Sn2O3 (#14), H interstitial defect
functional: ML-r2SCAN+rVV10, against HSE06's band edges
deepest defect level measured from the nearest band edge: 0.55 eV